Surrogate-model predictions

| formula | functional | remark | result |
|---|---|---|---|
| P63/mcm Hf5Al3N(10-10) on Im-3m W(110) | ML-r2SCAN+rVV10 | - | ideal work of separation (W_sep) 5.01 J/m^2 |
| Im-3m Ta(100) on P4/mmm NbIr(101) | ML-r2SCAN+rVV10 | - | ideal work of separation (W_sep) 4.52 J/m^2 |
| film of body-centered cubic W(110) on tetragonal GeO2(100) | ML-r2SCAN+rVV10 | this method failed a lab check: work of separation | ideal work of separation (W_sep) 2.97 J/m^2 |
| film of orthorhombic LaLuO3(100) on polar orthorhombic ZrO2(110) | ML-r2SCAN+rVV10 | - | ideal work of separation (W_sep) 1.88 J/m^2 |
| film of orthorhombic CrB(021) on monoclinic In2Ge2O7(110) | ML-r2SCAN+rVV10 | this method failed a lab check: work of separation | ideal work of separation (W_sep) 3.04 J/m^2 |
| film of cubic TiW(100) [bcc (100)] on tetragonal MgF2(100) | ML-r2SCAN+rVV10 | this method failed a lab check: work of separation | ideal work of separation (W_sep) 0.93 J/m^2 |
| Au(111)–anti-rutile-structured Ti2N(111) interface | ML-r2SCAN+rVV10 | this method has passed no lab check, and failed one on pairs that react | separation work 2.59 J/m^2 |
| film of TaN(10-10) [P-6m2] on orthorhombic CsPbBr3(010) | ML-r2SCAN+rVV10 | this method failed a lab check: work of separation | ideal work of separation (W_sep) 0.4 J/m^2 |
| film of orthorhombic SrZrO3(101) on cubic ZnSe(100) | ML-r2SCAN+rVV10 | - | ideal work of separation (W_sep) 1.16 J/m^2 |
| film of cubic SrPd2(110) on TaN(10-11) [P-62m] | ML-r2SCAN+rVV10 | - | ideal work of separation (W_sep) 2.52 J/m^2 |
| Cmcm Fe3Al2Si4(001) on P4/mmm TiAl(001) | ML-r2SCAN+rVV10 | - | ideal work of separation (W_sep) 4.4 J/m^2 |
| CuAu(101)–CrB-structured NbB(111) interface | ML-r2SCAN+rVV10 | this method has passed no lab check, and failed one on pairs that react | separation work 3.21 J/m^2 |
| film of orthorhombic perovskite BaTiO3(010) on mullite-type Bi2Al4O9(100) | ML-r2SCAN+rVV10 | - | ideal work of separation (W_sep) 1.07 J/m^2 |
| Fm-3m HgF2(110) on Pnma Bi2S3(100) | ML-r2SCAN+rVV10 | - | ideal work of separation (W_sep) 0.79 J/m^2 |
| film of rhombohedral MoB2(10-11) on orthorhombic Rb2ZnCl4(011) | ML-r2SCAN+rVV10 | this method failed a lab check: work of separation | ideal work of separation (W_sep) 0.73 J/m^2 |
| film of monoclinic NdS2(100) on tetragonal PrOCl(001) | ML-r2SCAN+rVV10 | - | ideal work of separation (W_sep) 0.92 J/m^2 |